Surrogate-model predictions

At the estimated HSE06 level, interstitial Pd in charge state +2 in litharge-type SnO shows an activation energy for migration of 0.86 eV.